Calculated results with some random noise added

Compound, Space group, Case, Functional, Binding energy for neutral pair from neutral constituents (positive if bound) [eV]
4H-SiC, P63mc, Al on Si's site next to F on C's site, approximate hybrid DFT (HSE06), 4.3